According to ML-HSE06+SOC, the Ga0.375In0.625As/Al0.875Ga0.125As0.375Sb0.625 heterojunction on InP(001) (remark: this method failed a lab check) has an E_c(Al0.875Ga0.125As0.375Sb0.625) - E_c(In0.625Ga0.375As) of 1.01 eV.
At the ML-HSE06+SOC level, the Cd0.75Mg0.25S0.5Se0.5/Cd0.4375Zn0.5625Se heterojunction on InP(001) (remark: this method failed a lab check) shows an E_c(Zn0.5625Cd0.4375Se) - E_c(Cd0.75Mg0.25S0.5Se0.5) of 0.06 eV.
At the ML-HSE06+SOC level, the InAs/AlSb0.25As0.75 heterojunction on InP(001) (remark: this method failed a lab check) shows an E_c(AlAs0.75Sb0.25) - E_c(InAs) of 0.90 eV.
According to ML-HSE06+SOC, the InP/In0.75Al0.25As0.25P0.75 heterojunction on InP(110) (remark: this method failed a lab check) has an E_c(In0.75Al0.25As0.25P0.75) - E_c(InP) of 0.16 eV.
At the ML-HSE06+SOC level, InAs/AlAs0.4375Sb0.5625 on InP(110) (remark: this method failed a lab check) shows an E_c(AlAs0.4375Sb0.5625) - E_c(InAs) of 0.93 eV.
According to ML-HSE06+SOC, the Ge0.84375Si0.15625/Ge0.75Si0.25 heterojunction on Si(001) (remark: this method failed a lab check) has an E_c(Si0.25Ge0.75) - E_c(Si0.15625Ge0.84375) of -0.04 eV.
According to ML-HSE06+SOC, GaAs/In0.25Al0.75As0.25P0.75 on AlP(001) (remark: this method failed a lab check) has an E_c(In0.25Al0.75As0.25P0.75) - E_c(GaAs) of -0.39 eV.
At the ML-HSE06+SOC level, Al0.1875Ga0.8125As0.875P0.125/AlAs on Al0.3125Ga0.6875P(001) (remark: this method failed a lab check) shows an E_c(AlAs) - E_c(Al0.1875Ga0.8125As0.875P0.125) of -0.48 eV.
According to ML-HSE06+SOC, the In0.3125Ga0.6875As0.25P0.75/Al0.375In0.625As heterojunction on GaAs(001) (remark: this method failed a lab check) has an E_c(In0.625Al0.375As) - E_c(In0.3125Ga0.6875As0.25P0.75) of -0.19 eV.
According to ML-HSE06+SOC, the Ga0.875Al0.125Sb/GaSb0.5625As0.4375 heterojunction on In0.125Al0.875Sb(001) (remark: this method failed a lab check) has an E_c(GaAs0.4375Sb0.5625) - E_c(Al0.125Ga0.875Sb) of -0.46 eV.
According to ML-HSE06+SOC, the AlSb0.125As0.875/Ga0.8125In0.1875As heterojunction on GaAs(001) (remark: this method failed a lab check) has an E_c(In0.1875Ga0.8125As) - E_c(AlAs0.875Sb0.125) of -0.24 eV.
At the ML-HSE06+SOC level, the In0.25Al0.375Ga0.375As/Al0.625Ga0.375As0.5Sb0.5 heterojunction on GaAs0.9375Sb0.0625(001) (remark: this method failed a lab check) shows an E_c(Al0.625Ga0.375As0.5Sb0.5) - E_c(In0.25Al0.375Ga0.375As) of 0.17 eV.